Estimated by a model fitted to DFT

At the ML-predicted r2SCAN+rVV10 level, Pm-3n V3Ge(100) on Fd-3m NdPt2(100) shows a separation work of 3.6 J/m^2.

At the ML-predicted r2SCAN+rVV10 level, TeO₂(101)/CdTe(100) shows a separation work of 0.4 J/m^2.

According to ML-predicted r2SCAN+rVV10, Y₃Ge₄(001)/NdGa₂(0001) has a separation work of 2.1 J/m^2.

At the ML-predicted r2SCAN+rVV10 level, Ni₅Ge₃(100)/YNiSb(110) (remark: this method failed a lab check: work of separation) shows a separation work of 2.6 J/m^2.

According to ML-predicted r2SCAN+rVV10, Gd₂BiO₂(001)/SbI₃(0001) (remark: this method failed a lab check: work of separation) has a separation work of 1.9 J/m^2.

At the ML-predicted r2SCAN+rVV10 level, MoSi₂(110)/NiAl(110) shows a separation work of 3.5 J/m^2.

At the ML-predicted r2SCAN+rVV10 level, HfMo₂(100)/Ti₃Ge(110) shows a separation work of 4.1 J/m^2.

According to ML-predicted r2SCAN+rVV10, WC(112̄0)/Nb₅N₆(101̄2) has a separation work of 3.3 J/m^2.